Machine-learning estimates, not calculations

At the estimated r2SCAN+rVV10 level, ScPd3(100) on MgAl2C2(0001) (remark: this method failed a lab check: work of separation) shows a work per unit area to separate the interface into two free surfaces of 2.76 J m-2.
At the estimated r2SCAN+rVV10 level, ZrB2(0001) on CaCd2Sb2(0001) (remark: this method failed a lab check: work of separation) shows a work per unit area to separate the interface into two free surfaces of 2.32 J m-2.
According to estimated r2SCAN+rVV10, a film of CuPd(110) on SrHfO3(001) (remark: this method failed a lab check: a work of adhesion's change between two substrates) has a reversible work per unit area to separate the interface into two free surfaces of 1.31 J m-2.
At the estimated r2SCAN+rVV10 level, PrB6(111) on SrHg(110) shows a work per unit area to separate the interface into two free surfaces of 1.31 J m-2.
According to estimated r2SCAN+rVV10, IrO2(100) on Pd3B(001) has a work per unit area to separate the interface into two free surfaces of 2.43 J m-2.
According to estimated r2SCAN+rVV10, TaNi3(001) on Pb(111) has a work per unit area to separate the interface into two free surfaces of 2.63 J m-2.
At the estimated r2SCAN+rVV10 level, R-3m As(0001) on P3121 Se(10-10) (remark: this method failed a lab check: work of separation) shows a work per unit area to separate the interface into two free surfaces of 0.31 J m-2.
According to estimated r2SCAN+rVV10, ErMg(111) on ScRh3(100) has a work per unit area to separate the interface into two free surfaces of 4.2 J m-2.
According to estimated r2SCAN+rVV10, R-3c Zr3O(0001) on Fd-3m YPt2(111) has a work per unit area to separate the interface into two free surfaces of 4.66 J m-2.
At the estimated r2SCAN+rVV10 level, HfH2(112) on tetragonal GeO2(100) (remark: this method failed a lab check: work of separation) shows a work per unit area to separate the interface into two free surfaces of 2.37 J m-2.
At the estimated r2SCAN+rVV10 level, a film of Ca(111) on TaC(001) (remark: this method has passed no lab check, and failed one on pairs that react) shows a reversible work per unit area to separate the interface into two free surfaces of 1.88 J m-2.
At the estimated r2SCAN+rVV10 level, NbB(001) on B6O(10-11) (remark: this method failed a lab check: work of separation) shows a work per unit area to separate the interface into two free surfaces of 3.54 J m-2.
At the estimated r2SCAN+rVV10 level, Ag(110) on ZnSnSb2(110) (remark: this method failed a lab check: work of separation) shows a work per unit area to separate the interface into two free surfaces of 1.27 J m-2.
According to estimated r2SCAN+rVV10, I4/mcm V5Si3(100) on Fm-3m PbS(100) (remark: this method failed a lab check: work of separation) has a work per unit area to separate the interface into two free surfaces of 2.62 J m-2.
According to estimated r2SCAN+rVV10, NiSi(011) on Pt2Si3(0001) has a work per unit area to separate the interface into two free surfaces of 2.59 J m-2.
At the estimated r2SCAN+rVV10 level, Sr(111) on LaPO4(010) (monazite structure) (remark: this method failed a lab check: a work of adhesion's change between two substrates) shows a reversible work per unit area to separate the interface into two free surfaces of 0.59 J m-2.
According to estimated r2SCAN+rVV10, Ca3BiN(110) on Li2CN2(101) has a work per unit area to separate the interface into two free surfaces of 0.45 J m-2.
According to estimated r2SCAN+rVV10, In(001) on TaN(10-11) (P-62m) has a work per unit area to separate the interface into two free surfaces of 1.6 J m-2.
According to estimated r2SCAN+rVV10, Pa-3 PdAs2(100) on Cmcm HfGe2(010) has a work per unit area to separate the interface into two free surfaces of 2.24 J m-2.
According to estimated r2SCAN+rVV10, GdNbO4(110) on KErTe2(10-14) has a work per unit area to separate the interface into two free surfaces of 0.79 J m-2.
At the estimated r2SCAN+rVV10 level, InGaSb2(001) [zincblende (100)] on ZnRh2O4(100) shows a work per unit area to separate the interface into two free surfaces of 2.23 J m-2.
At the estimated r2SCAN+rVV10 level, Ho(0001) on V(100) shows a work per unit area to separate the interface into two free surfaces of 3.25 J m-2.
At the estimated r2SCAN+rVV10 level, TbHg(100) on BaCu2O2(001) (remark: this method failed a lab check: work of separation) shows a work per unit area to separate the interface into two free surfaces of 2.96 J m-2.
At the estimated r2SCAN+rVV10 level, Ag3AsS4(110) on HgCdO2(100) shows a work per unit area to separate the interface into two free surfaces of 0.53 J m-2.